# Surrogate-model predictions (not calculations)

With ML-DFT (r2SCAN), we obtain for SrAsNpO6 [P-31c] a modulus of rigidity (G) of 44.1 GPa.

With ML-r2SCAN+U, we obtain for LaNiO3 [P21/c] (at 300 K) a kL (no isotope scattering) of 4.2 W/(m·K).